Estimates, from a fitted model

Ni₄O₉V₂ has an ML-estimated coefficient of thermal expansion of approximately 11.9 10⁻⁶/K.